{"compound": "BaZn7In4Ga4O20", "space_group": "R3m", "method": "ML-DFT (r2SCAN)", "formation energy with spin-orbit coupling [eV/atom]": -1.88}
{"compound": "AgBi5S8", "space_group": "F-43m", "method": "ML-DFT (r2SCAN)", "Young's modulus [GPa]": 22.5}
{"compound": "Pt(111) on BeAl2O4(100) (olivine structure)", "method": "ML-r2SCAN+rVV10", "spacing [Å]": 2.02}
{"compound": "F3La", "space_group": "R-3c", "method": "ML-DFT (r2SCAN)", "electron mass (in the ab plane) [m_e]": 37}
{"compound": "BMg2Rh2Sr", "space_group": "P4/mmm", "method": "ML-DFT (r2SCAN)", "interband ε2 (0.75 eV)": 19.2}
{"compound": "Lu2O8Pb2U", "space_group": "P21/c", "method": "ML-DFT (r2SCAN)", "predicted least direct gap with spin-orbit coupling [eV]": 1.56}
{"compound": "Cl16NpSn4Sr2Tc", "space_group": "P4/n", "method": "ML-r2SCAN+rVV10", "density [g/cm³]": 3.92}
{"compound": "cubic SrCl2 (111) deposited on orthorhombic TcP3 (100)", "method": "ML-r2SCAN+rVV10", "interface dipole [eV]": -0.31}
{"compound": "CaPo", "space_group": "Fm-3m", "method": "ML-r2SCAN+rVV10", "Young's modulus [GPa]": 60}
{"compound": "Fe2Nb6Ru2V5", "space_group": "Pc", "method": "ML-DFT (r2SCAN)", "vibrational free energy (100 K) [meV/atom]": 33.8}
{"compound": "O32SiTiW7Y7 (010) surface", "space_group": "P1", "system": "from the bulk band edges", "method": "ML-r2SCAN+U", "electron affinity [eV]": 3.72}
{"compound": "CeCu5Ti4", "space_group": "P4/mmm", "method": "ML-DFT (r2SCAN)", "interband ε2 (5 eV)": 8.32}
{"compound": "Zr3Cu4Ge4", "space_group": "Immm", "method": "ML-DFT (r2SCAN)", "absorption of a small sphere in water (700 to 1350 nm) [μm²/μm³]": 5.47}
{"compound": "AlSn3Zr5", "space_group": "P63/mcm", "method": "ML-DFT (r2SCAN)", "remark": "probably metallic, and in good metals electrons carry most of the heat", "minimum lattice thermal conductivity [W/(m K)]": 0.86}
{"compound": "tetragonal FePd (001) deposited on cubic V3Si (100)", "method": "ML-r2SCAN+rVV10", "contact potential [eV]": 0.53}
{"compound": "FePt5", "space_group": "Cmmm", "method": "ML-DFT (r2SCAN)", "highest plasma frequency [eV]": 5.73}